Estimated by a model fitted to DFT

surrogate HSE gives a defect pair of a Ca-on-Al substitution and a Hf-on-Al substitution in alpha-Al2O3 (remark: shallow levels aren't counted) a (+/0) defect level below the bottom of the conduction band of 7.44 eV.